Learned estimates of DFT results for known or invented materials:

[ML-r2SCAN with HSE06 band edges] Y2Sc4Te3S6 (space group R-3), N on S's site (remark: further charges may be stable): (-1/0) charge transition level below the CBM = 1.67 eV
[ML-r2SCAN+U] CoFeSe3 (space group R-3), at 300 K: median τ of heat-carrying phonons = 10.3 ps
[ML-r2SCAN+rVV10 and r2SCAN] K2MgGa2TeS4 (space group P-1, No. 2): binding energy of the hole polaron = 89 meV
[ML-r2SCAN + spin-orbit coupling] Cs4ThW4O16 (space group I41/a, No. 88): r²SCAN energy gap with spin-orbit interaction = 5.00 eV